ML-HSE06 + spin-orbit coupling gives the interface of Ge with InGaP (43.75% In) on a (110) GaAs substrate (remark: this method failed a lab check) a valence-band edge of the first layer above that of the second layer of 1.01 eV.
ML-r2SCAN+rVV10 gives Ga₂O₃(0001) [R3̄c]/ZnS(0001)A [P6₃mc] [4H polytype] (remark: this method failed a lab check) an interface separation energy of 1.03 J/m2.